Estimates for ideal, clean interfaces

When the CuPd(110)/NbC(001) (rock salt structure) interface is calculated with surrogate r2SCAN+rVV10 (remark: this method has passed no lab check, and failed one on pairs that react), the work of separation (WoS) is 2.68 J/m^2.